At the ML-r2SCAN level, NbNi4Rh (space group #8) shows a ħω of the lowest plasmon of 10.8 eV.
According to ML-r2SCAN, Sc6Ni2Pt (space group #71) has a ħω of the lowest plasmon of 12.9 eV.
At the ML-r2SCAN level, BaPdP2 (space group #63) shows a ħω of the lowest plasmon of 12.9 eV.
According to ML-r2SCAN, Ca3ZnPd (space group #63) has a ħω of the lowest plasmon of 9.9 eV.
According to ML-r²SCAN+rVV10, Sb8Ge3Se5 (space group #166) has a ħω of the lowest plasmon of 16.6 eV.
At the ML-r2SCAN level, Th3Fe2C5 (space group #139) shows a ħω of the lowest plasmon of 16.2 eV.
At the ML-r2SCAN level, Sr2Mg2In (space group C2/c) shows a ħω of the lowest plasmon of 9.8 eV.
At the ML-r2SCAN level, NiPd4Ag2 (space group #40) shows a ħω of the lowest plasmon of 9.9 eV.
According to ML-r2SCAN, Ca2RuRhZn (space group #44) has a ħω of the lowest plasmon of 9.0 eV.
At the ML-r2SCAN level, La3Pd2Pt2Si4 (space group Immm) shows a ħω of the lowest plasmon of 14.0 eV.
According to ML-r2SCAN, Sr3In3Ga8 (space group #71) has a ħω of the lowest plasmon of 12.3 eV.
At the ML-r2SCAN level, Mn7SeP2 (space group I4/mmm) shows a ħω of the lowest plasmon of 18.7 eV.
According to ML-r2SCAN, Mg6Ni4As7Rh12 (space group C2/m) has a ħω of the lowest plasmon of 19.1 eV.
According to ML-r2SCAN, La6Al10Ru6Pt3 (space group #40) has a ħω of the lowest plasmon of 14.0 eV.
According to ML-r2SCAN, In2Sb (space group #12) has a ħω of the lowest plasmon of 12.3 eV.
According to ML-r2SCAN, SrCaZn5Ga5Si6 (space group #129) has a ħω of the lowest plasmon of 14.3 eV.